ML estimates for possibly hypothetical materials:

ML-r2SCAN+U and HSE06 run on MoFeSr4O8 (#12) finished: low-frequency dielectric constant = 28.7
ML-r2SCAN+U, with HSE06's ε∞ run on MgFe8Ni3Pd4O24 (Pnma) finished: low-frequency dielectric constant = 15.0
ML-r2SCAN meta-GGA run on Zn3O2Se (#29) finished: low-frequency dielectric constant = 10.3
ML-r2SCAN and r2SCAN+rVV10 run on LiSc2GaS5 (C2/c) finished: low-frequency dielectric constant = 15.1
ML-r2SCAN meta-GGA run on Zn8Si18Te41(BTe3)2 (P1) finished: low-frequency dielectric constant = 11.0
ML-r2SCAN meta-GGA run on K3Si(NbO3)F6 (P63/mmc) finished: low-frequency dielectric constant = 8.0
ML-r2SCAN meta-GGA run on Ca4SbPO (#107) finished: low-frequency dielectric constant = 19.5
ML-r2SCAN meta-GGA run on SnCu2S3 (#36) finished: low-frequency dielectric constant = 14.6
ML-r2SCAN and r2SCAN+rVV10 run on BaMgCaTe3 (R32) finished: low-frequency dielectric constant = 12.2
ML-r2SCAN meta-GGA run on PdAs2S4 (#143) finished: low-frequency dielectric constant = 11.2
ML-r2SCANh run on HgI2Cl (#5) finished: low-frequency dielectric constant = 11.2
ML-r2SCAN and r2SCAN+rVV10 run on NiGaAl33Sb34 (#121) finished: low-frequency dielectric constant = 12.6
ML-r2SCAN meta-GGA run on GaY3P3Cl3O24 (#5) finished: low-frequency dielectric constant = 7.3
ML-PBE0 run on GaDyRaSiO6 (#2) finished: low-frequency dielectric constant = 12.7
ML-r2SCAN+U and HSE06 run on FeSrP2O7 (#14) finished: low-frequency dielectric constant = 7.6
ML-r2SCANh run on CdAl5SbTeS6 (#31) finished: low-frequency dielectric constant = 8.1
ML-r2SCAN meta-GGA run on Ga6Y4O15 (#15) finished: low-frequency dielectric constant = 13.1
ML-r2SCAN and HSE06 run on BaIn2P4O14 (#15) finished: low-frequency dielectric constant = 8.2
ML-r2SCAN+U and HSE06 run on Sr3V2O6 (P-1) finished: low-frequency dielectric constant = 15.1
ML-r2SCANh run on Sr2Tl9N7O26 (C2/c) finished: low-frequency dielectric constant = 20.6
ML-r2SCAN meta-GGA run on LiAsSe2 (Cc) finished: low-frequency dielectric constant = 17.6
ML-r2SCAN meta-GGA run on AlSc3Tb4Te12 (#2) finished: low-frequency dielectric constant = 18.5
ML-r2SCAN meta-GGA run on W2HfO8 (#31) finished: low-frequency dielectric constant = 9.3
ML-r2SCAN meta-GGA run on VHg2O2F5 (#2) finished: low-frequency dielectric constant = 11.9